ML estimates for possibly hypothetical materials (not first-principles results)

Au3Nb on amorphous Al2O3 | ML-r2SCAN (remark: a learned potential made the glass; this method failed a lab check) | WF_eff: 4.68 eV
Y3Cd on amorphous Al2O3 | ML-r2SCAN (remark: a learned potential made the glass; this method failed a lab check) | WF_eff: 3.42 eV
Ni3Zr on top of amorphous hafnium oxide, with 4.5 O/nm² at the interface | ML-r2SCAN (remark: a learned potential made the glass; this method failed a lab check) | WF_eff: 4.21 eV
Hf3Ca on top of amorphous hafnium silicate | ML-r2SCAN (remark: a learned potential made the glass; this method failed a lab check) | WF_eff: 3.66 eV
MoSc on top of amorphous alumina | ML-r2SCAN (remark: a learned potential made the glass; this method failed a lab check) | WF_eff: 3.46 eV
Ta3Ru on top of amorphous zirconia | ML-r2SCAN (remark: a learned potential made the glass; this method failed a lab check) | WF_eff: 3.96 eV
crystalline CoYC2 on top of amorphous zirconia, with 7 O/nm² at the interface | ML-r2SCAN (remark: a learned potential made the glass; this method failed a lab check) | WF_eff: 3.78 eV
crystalline Nb3RhN4 on top of amorphous hafnium oxide, with 2 O/nm² at the interface | ML-r2SCAN (remark: a learned potential made the glass; this method failed a lab check) | WF_eff: 4.53 eV
Ir3Ni on top of amorphous zirconia | ML-r2SCAN (remark: a learned potential made the glass; this method failed a lab check) | WF_eff: 4.76 eV
Ga3Pd on top of amorphous alumina | ML-r2SCAN (remark: a learned potential made the glass; this method failed a lab check) | WF_eff: 3.93 eV
largely disordered AgOs on top of amorphous hafnium oxide, with 4.5 O/nm² at the interface | ML-r2SCAN (remark: a learned potential made the glass; this method failed a lab check) | WF_eff: 5.11 eV
IrHf on top of amorphous hafnium oxide | ML-r2SCAN (remark: a learned potential made the glass; this method failed a lab check) | WF_eff: 3.73 eV
ZrV on top of amorphous alumina | ML-r2SCAN (remark: a learned potential made the glass; this method failed a lab check) | WF_eff: 3.61 eV
crystalline Si3TaC4 on top of amorphous hafnium oxide, with 7 O/nm² at the interface | ML-r2SCAN (remark: a learned potential made the glass; this method failed a lab check) | WF_eff: 3.94 eV
crystalline Mo3Ta on top of amorphous alumina | ML-r2SCAN (remark: a learned potential made the glass; this method failed a lab check) | WF_eff: 4.19 eV
Pt3Ir on amorphous HfO2 | ML-r2SCAN (remark: a learned potential made the glass; this method failed a lab check) | WF_eff: 5.05 eV